README: all listed values are machine-learned estimates of what the stated method would give and should not be cited as calculations or measurements. Some random noise has been added.

What does surrogate HSE06 give for the complex binding energy (sum of the two neutral formation energies minus that of the neutral pair) of Hf at a site normally held by Si in the first coordination shell of a substitutional Ge atom in silicon? about 0.46 eV.
Surrogate r2SCAN | the Y2Au/Si(001) heterointerface hosting an extra Ni atom between lattice sites (remark: an idealized interface) | dopant segregation energy (positive if the dopant prefers the semiconductor interior to every interface site) | -1.3 eV
With the surrogate r2SCAN functional, the interfacial work of separation (both surfaces relaxed, impurity retained by the one that binds it more strongly) for Au(111) on Sc2O3(110) (bixbyite structure) with O impurities at 3.7e14 cm⁻² trapped beneath the film (remark: not checked against measurements) works out to 0.5 J/m².
The surrogate r2SCAN result for the work of separation after relaxation of Sr(111)/TaN-ended ε-Fe2N-type Ta2N(-12-11) with 3/4 ML of Si between film and substrate (remark: not checked against measurements) is 2.1 J/m2.
The short answer is that the surrogate r2SCAN best-site segregation energy for an interface between amorphous Y0.6B0.4O1.5 and Si(001) containing the Fe interstitial (remark: an idealized interface; a learned potential made the glass) is about 0.1 eV.
Property: pair binding energy; system: a vacant P site adjacent to a single Br atom replacing P in zinc-blende GaP (remark: all defects neutral); surrogate HSE06 value: 1.71 eV.
The surrogate r2SCAN solute segregation energy (energy with the dopant at its preferred interface site less that with it in the semiconductor) for an interstitial S atom at the plane of contact between Yb3Ge5 and SiGe(001) (remark: an idealized interface) is -5.4 eV.
In the surrogate HSE06 description of a complex of substitutional Te on the N site and Al substituting for Ga at nearest-neighbour separation in wurtzite GaN, the defect-pair binding energy (all species neutral, positive for attraction) is about 0.99 eV.
Estimated segregation energy (final minus initial energy as the dopant leaves the semiconductor interior for the best interface site) for an interstitial Cu atom where La2Ni3 meets Si(110) (remark: an idealized interface) (surrogate r2SCAN): -1.38 eV.
Applied to a single Nb interstitial next to one Sc atom in an interstitial position in bulk hexagonal BN, surrogate HSE06 gives the neutral-pair binding energy as 2.7 eV.
The surrogate r2SCAN number for the relaxed film-substrate work of separation of CuAu(101)/ZrO2(001) (tetragonal zirconia structure) with 11.6 atoms/nm² of B between film and substrate (remark: not checked against measurements) is 1.3 J/m2.
The value we adopt for the surrogate r2SCAN segregation energy (dopant energy at the best interface site minus that inside the semiconductor) of an interface between ZrIr3 (relaxed from COD 1523584) and Si(111) containing a substitutional Se atom (remark: an idealized interface) is about -1.8 eV.
[surrogate HSE06] The pair binding energy (neutral charge states, negative if unbound) for the first-neighbour pair formed by Be on the W sublattice and interstitial Mn in bulk 2H-WSe2 is about 3.5 eV.
Using surrogate r2SCAN+rVV10, we find that the work of separation (relaxed separated slabs minus the joined interface, per unit area, with the impurity on its preferred side) for Co(0001) on CrB-type VB(111) with 2.9e14 atoms/cm² of S trapped beneath the film (remark: this method has passed no lab check, and failed one on pairs that react) is 3.9 J/m2.
